Values estimated by a neural network for materials that may not exist (not calculations)

La2RuGa2Ge4 (Pm); ML-DFT-r2SCAN; ħω_p 3.1 eV
AlAg2Pd2Ru3 (Fm-3m); ML-DFT-r2SCAN; ħω_p 4.6 eV
BaCa3Ga (Pm-3m); ML-DFT-r2SCAN; ħω_p 2.0 eV
LaVCdAu3 (P-31m); ML-DFT-r2SCAN; ħω_p 2.7 eV
Ni12CuIr3 (P4/mmm); ML-DFT-r2SCAN; ħω_p 4.6 eV
Ba2AgO (P21/c); ML-r²SCAN+rVV10; ħω_p 1.7 eV
Ti2ZrZn9 (R-3m); ML-DFT-r2SCAN; ħω_p 3.2 eV
V2Ni3Ge4 (Cmce); ML-DFT-r2SCAN; ħω_p 2.2 eV
Sr2PdGa7 (P-4m2); ML-DFT-r2SCAN; ħω_p 4.8 eV
Zr8Pd3Au (C222); ML-DFT-r2SCAN; ħω_p 2.8 eV
Ca2Ag4InAl3 (P-4m2); ML-DFT-r2SCAN; ħω_p 5.8 eV
Sc3RhMg2 (Cmmm); ML-DFT-r2SCAN; plasma energy ħω_p (r2SCAN) 2.9 eV